# Properties predicted by machine learning for real and hypothetical materials (not calculations)

Calculations on the (310) GaSn₂Br₅ surface (space group #140) with ML-r2SCAN+rVV10 yield a surface formation energy of 0.20 J/m2.